| Crystal | Functional | Remark | Φ_Bn [eV] |
|---|---|---|---|
| Co2Si on c-BN(110) | ML-r2SCAN with HSE06 band edges | this method failed a lab check | 3.04 |
| interface between Rh2Ge and c-BN(001) | ML-r2SCAN with HSE06 band edges | this method failed a lab check | 3.58 |
| interface between V3B2 and AlSb(001) | ML-r2SCAN with HSE06 band edges | this method failed a lab check | 1.00 |
| interface between PtGe2 and SiGe(110) | ML-r2SCAN with HSE06 band edges | this method failed a lab check | 0.88 |